Ba3ScTa3N8 (space group No. 166) was studied in ML-r2SCAN meta-GGA, where its r2SCAN band gap before spin-orbit correction equals 0.56 eV.
Cs2NaInCl6 (space group Fm-3m) was studied in ML-r2SCAN meta-GGA, where its r2SCAN band gap before spin-orbit correction equals 3.85 eV.
LiBa2PH2 (space group No. 62) was studied in ML-r2SCAN meta-GGA, where its r2SCAN band gap before spin-orbit correction equals 1.53 eV.
Ge4OF6 (space group No. 19) was studied in ML-r2SCAN meta-GGA, where its r2SCAN band gap before spin-orbit correction equals 4.13 eV.
Within ML-r2SCAN meta-GGA, AlAuGa2O4 (space group No. 187) is found to have a r2SCAN band gap before spin-orbit correction of 0.60 eV.
Within ML-r2SCAN meta-GGA, LaEr2AgSn2TeS6 (space group No. 12) (remark: 4f levels left out) is found to have a r2SCAN band gap before spin-orbit correction of 1.15 eV.
Li7Ca2Y2ScO10 (space group No. 4) was studied in ML-r2SCAN meta-GGA, where its r2SCAN band gap before spin-orbit correction equals 4.76 eV.
Within ML-r2SCAN meta-GGA, C16H14N4O6 (space group P21/c) is found to have a r2SCAN band gap before spin-orbit correction of 2.09 eV.
Within ML-r2SCAN meta-GGA, AgPtO2 (space group No. 12) is found to have a r2SCAN band gap before spin-orbit correction of 0.46 eV.
Within ML-r2SCAN meta-GGA, Li2Sn(OH)6 (space group No. 14) is found to have a r2SCAN band gap before spin-orbit correction of 4.79 eV.
MgSnPbS3 (space group Pnma) was studied in ML-r2SCAN meta-GGA, where its r2SCAN band gap before spin-orbit correction equals 1.20 eV.
YIn4N5 (space group No. 186) was studied in ML-r2SCAN meta-GGA, where its r2SCAN band gap before spin-orbit correction equals 0.44 eV.